tetragonal Cs1 Y1 Yb2 [No. 123] was studied in ML-r2SCAN, where its DOS at the Fermi level equals 1.0 per eV per atom.